Surrogate-model predictions

{"compound": "P21212 Pd7Se4(110) on Pnma BaCu2S2(100)", "method": "ML-predicted r2SCAN+rVV10", "remark": "this method failed a lab check: work of separation", "work of separation [J/m^2]": 1.52}
{"compound": "Bi2O2Te(103) [I4/mmm] grown on LaOF(100) [P4/nmm]", "method": "ML-predicted r2SCAN+rVV10", "work of separation [J/m^2]": 0.7}
{"compound": "TbHg(110) [Pm-3m] grown on AlSb(110) [F-43m]", "method": "ML-predicted r2SCAN+rVV10", "remark": "this method failed a lab check: work of separation", "work of separation [J/m^2]": 1.47}
{"compound": "SmRh(110) [Pm-3m] grown on NiMnSb(110) [F-43m]", "method": "ML-predicted r2SCAN+rVV10", "work of separation [J/m^2]": 2.63}
{"compound": "P4/mmm FeNi(001) on P6222 NbGe2(0001)", "method": "ML-predicted r2SCAN+rVV10", "work of separation [J/m^2]": 3.73}
{"compound": "Pt3Si(10-1) [C2/m] grown on LaAsTe(001) [Pnma]", "method": "ML-predicted r2SCAN+rVV10", "remark": "this method failed a lab check: work of separation", "work of separation [J/m^2]": 1.81}
{"compound": "CdS(10-10) [P63mc] grown on InSiTe3(0001) [P-31m]", "method": "ML-predicted r2SCAN+rVV10", "work of separation [J/m^2]": 0.36}
{"compound": "CoGa3(001) [P42/mnm] grown on Ir(100) [Fm-3m]", "method": "ML-predicted r2SCAN+rVV10", "work of separation [J/m^2]": 4.89}
{"compound": "PdF4(010) [Fdd2] grown on ZnCN2(100) [I-42d]", "method": "ML-predicted r2SCAN+rVV10", "work of separation [J/m^2]": 1.08}
{"compound": "NaInSe2(11-20) [R-3m] grown on Li2AgSb(110) [F-43m]", "method": "ML-predicted r2SCAN+rVV10", "work of separation [J/m^2]": 0.82}
{"compound": "ZnSnAs2(110) [I-42d] grown on Cu2CdSiTe4(110) [I-42m]", "method": "ML-predicted r2SCAN+rVV10", "work of separation [J/m^2]": 0.82}
{"compound": "HoTl(111) [Pm-3m] grown on PrMg2(111) [Fd-3m]", "method": "ML-predicted r2SCAN+rVV10", "work of separation [J/m^2]": 1.9}
{"compound": "Cu(111) [Fm-3m] grown on Bi4Te3(10-14) [R-3m]", "method": "ML-predicted r2SCAN+rVV10", "remark": "this method failed a lab check: work of separation", "work of separation [J/m^2]": 1.49}
{"compound": "YSi(010) [Cmcm] grown on Ti5Si4(100) [P41212]", "method": "ML-predicted r2SCAN+rVV10", "work of separation [J/m^2]": 2.18}
{"compound": "ZrRh3(100) [Pm-3m] grown on NbN(10-10) [P-6m2]", "method": "ML-predicted r2SCAN+rVV10", "work of separation [J/m^2]": 3.35}
{"compound": "Na(110) on B-ended AlB2(0001) (aluminium diboride structure)", "method": "ML-predicted r2SCAN+rVV10", "remark": "this method has passed no lab check, and failed one on pairs that react", "work of separation [J/m^2]": 2.02}
{"compound": "TaNi2(001) [I4/mmm] grown on Ca4Al6O13(100) [I-43m]", "method": "ML-predicted r2SCAN+rVV10", "remark": "this method failed a lab check: work of separation", "work of separation [J/m^2]": 1.68}
{"compound": "TiO2(112) [I41/amd] grown on Bi2GeO5(110) [Cmc21]", "method": "ML-predicted r2SCAN+rVV10", "work of separation [J/m^2]": 0.64}
{"compound": "interface between Au(111) and niobium monoxide-type NbO(110)", "method": "ML-predicted r2SCAN+rVV10", "remark": "this method has passed no lab check, and failed one on pairs that react", "work of separation [J/m^2]": 2.5}
{"compound": "AgGaS2(110) [I-42d] grown on As2Te3(100) [C2/m]", "method": "ML-predicted r2SCAN+rVV10", "work of separation [J/m^2]": 0.4}
{"compound": "Nb3B4(101) [Immm] grown on HfO2(101) [P42/nmc]", "method": "ML-predicted r2SCAN+rVV10", "remark": "this method failed a lab check: work of separation", "work of separation [J/m^2]": 2.44}
{"compound": "Hf(10-10) [P63/mmc] grown on MgAg(100) [Pm-3m]", "method": "ML-predicted r2SCAN+rVV10", "work of separation [J/m^2]": 2.78}
{"compound": "P63/mmc C(0001) on P6/mmm YCu5(10-10)", "method": "ML-predicted r2SCAN+rVV10", "work of separation [J/m^2]": 1.05}
{"compound": "TbAs(100) [Fm-3m] grown on TiAl3(112) [I4/mmm]", "method": "ML-predicted r2SCAN+rVV10", "work of separation [J/m^2]": 1.58}